Estimates, from a fitted model

Columns: ML-estimated hardness [GPa]; ML-estimated thermal conductivity [W/(cm K)]; ML-estimated volume modulus [GPa]; ML-estimated temperature of fusion [kelvins]
Hf₀.₈₂V₀.₁₈C = 30.2, 0.208, 244, 3552
Cl7Fe6 = 1.44, 0.0216, 28.6, 836
cobalt diboride = 16.3, 0.404, 255, 1745
Zn₀.₉Li₀.₀₁Mg₀.₁Ag₁.₉₉S₄Sn = 2.08, 0.0091, 54, 1201
ZrTbV = 2.26, 0.061, 68, 1454
Gd₃N₇ (Im3̄m) = 8.2, 0.081, 129, 1663
NiGe6 = 4.19, 0.255, 89, 692
Nd4Sb6Ir7 = 5.3, 0.081, 138, 1953
C₂Ta = 31.1, 0.51, 321, 3143
B13O2 = 35.9, 0.90, 235, 2415
SbCu₅Sn₂ = 3.80, 0.466, 88, 936
Bi₁.₂Cr₀.₈S₃ = 2.15, 0.0087, 46.6, 1189
Sc₂₁Zn₂₅ (R3̄c) = 2.70, 0.256, 79, 1358
La2HoVO7 = 6.6, 0.0154, 107, 1979
Ti₀.₅₁Al₀.₄₉N = 24.5, 0.360, 257, 2466
NaPt = 2.51, 0.70, 83, 1216
In₄H₂O₇ = 6.8, 0.054, 133, 1521
Mg₆Ni₁₆Ga₇ = 5.5, 0.337, 128, 1321
NdTa₃B = 8.2, 0.153, 144, 2041
Y₀.₄Nd₀.₆H₁.₈₈ = 3.62, 0.310, 75, 1539
Tl₃.₂Ga₀.₈PbTe₃ = 1.16, 0.00380, 24.7, 845
CsFeC₂ = 4.60, 0.054, 35.5, 1107
P₁.₀₆₇ClN₀.₀₃₃ = 1.05, 0.0184, 9.0, 336
Pt3S2 (R32) = 4.20, 0.225, 160, 1443
BaGa2GeO6 = 8.6, 0.0266, 105, 1717
Zn₁₀CoB₈Rh₁₈ = 8.6, 0.356, 220, 1573
S₀.₁₅Mo₀.₈₅O₃ = 3.96, 0.0348, 40.4, 828
Nb0.981B1.97Ni0.03 = 26.5, 0.86, 295, 3210
TaMoN₂ (Fm3̄m) = 19.4, 0.234, 353, 2436
FeCoPdCr = 1.93, 0.182, 158, 1460
Sc₃Te₂S₂ (C2/m) = 3.18, 0.061, 57, 1722
La₂DyNbO₇ = 6.9, 0.0091, 124, 2283